Estimates, from a fitted model

# ML-estimated Young modulus [gigapascals]; ML-estimated formation enthalpy [eV per atom]; ML-estimated Debye temperature Θ_D [kelvin]
Ti$_{0.4}$W$_{0.6}$C (Fm$\bar{3}$m), 514 -0.50 646
NbGdS$_{4}$, 76 -1.6 288
CrAsO4, 170 -1.8 542
Ti0.37W0.63C, 513 -0.48 633
AlNi$_{2}$SbTi$_{2}$, 180 -0.65 441
CaPdTe0.8W0.2O6, 130 -1.6 392
Fe$_{0.98}$Ni$_{0.02}$, 200 0.01 459
AlOs3Pt, 330 -0.26 311